Surrogate-model predictions

Compound, Space group, Case, Method, Result
3C-SiC, F-43m, Ni interstitial complexed with Bi incorporated on the C sublattice, ML-HSE06, "complex binding energy (Bi(C)^+2 + Ni(i)^+1 -> (Bi(C)-Ni(i))^+3, > 0 is attractive) -0.33 eV"
diamond (C), -, Cu interstitial complexed with a Be interstitial, surrogate HSE06, "complex binding energy (Be(i)^0 + Cu(i)^-1 -> (Be(i)-Cu(i))^-1, > 0 is attractive) 1.4 eV"
zinc-blende GaP, -, Ga vacancy complexed with Ag incorporated on the Ga sublattice, surrogate HSE06, "complex binding energy (neutral defects, > 0 is attractive) 1.26 eV"
zinc-blende Si0.5Ge0.5, -, "Na interstitial complexed with Be incorporated on the Ge sublattice, an ordered alloy", estimated HSE06, "complex binding energy (Be(Ge)^-2 + Na(i)^+1 -> (Be(Ge)-Na(i))^-1, > 0 is attractive) 0.81 eV"
zinc-blende GaAs, -, Te incorporated on the As sublattice complexed with Li incorporated on the Ga sublattice, surrogate HSE06, "complex binding energy (EF at midgap, > 0 is attractive) 0.98 eV"
CuAu-type In0.5Ga0.5As, -, "Si incorporated on the Ga sublattice complexed with Hf incorporated on the Ga sublattice, an ordered alloy", ML-HSE06, "complex binding energy (EF at midgap, > 0 is attractive) -0.26 eV"
InGaZnO4, P2/m, "S on O's site next to Y on In's site, an ordered alloy", estimated HSE06, "complex binding energy (neutral defects, > 0 is attractive) -0.11 eV"
theta-Al2O3, -, Te incorporated on the O sublattice complexed with P incorporated on the O sublattice, ML-estimated HSE06, "complex binding energy (P(O)^+3 + Te(O)^+2 -> (P(O)-Te(O))^+5, > 0 is attractive) -0.15 eV"
2H-WSe2, P63/mmc, Mg on W's site next to N on Se's site, estimated HSE06, "complex binding energy (Mg(W)^-1 + N(Se)^0 -> (Mg(W)-N(Se))^-1, > 0 is attractive) 0.63 eV"
wurtzite GaN, P63mc, P incorporated on the N sublattice complexed with Mn incorporated on the Ga sublattice, surrogate HSE06, "complex binding energy (Mn(Ga)^+1 + P(N)^0 -> (Mn(Ga)-P(N))^+1, > 0 is attractive) 0.81 eV"
hexagonal BN, -, Cr interstitial complexed with I incorporated on the N sublattice, ML-HSE06, "complex binding energy (I(N)^0 + Cr(i)^0 -> (I(N)-Cr(i))^0, > 0 is attractive) 1.36 eV"
wurtzite ZnO, P63mc, Ca on Zn's site next to interstitial Cu, ML-predicted HSE06, "complex binding energy (Ca(Zn)^0 + Cu(i)^+2 -> (Ca(Zn)-Cu(i))^+2, > 0 is attractive) 0.14 eV"
c-In2O3, -, Nb incorporated on the In sublattice complexed with Ca incorporated on the In sublattice, ML-HSE06, "complex binding energy (Fermi level at the host's own trapped hole's level, > 0 is attractive) 0.27 eV"
cubic Sc2O3, -, Fe interstitial complexed with the O vacancy, ML-HSE06, "complex binding energy (EF at the CBM, > 0 is attractive) 1.13 eV"
diamond cubic Si, -, Mn interstitial complexed with substitutional P, estimated HSE06, "complex binding energy (EF at the VBM, > 0 is attractive) -0.72 eV"
β-Si3N4, P63/m, Ag on Si's site next to Si on N's site, ML-predicted HSE06, "complex binding energy (Ag(Si)^-1 + Si(N)^+1 -> (Ag(Si)-Si(N))^0, > 0 is attractive) 4.79 eV"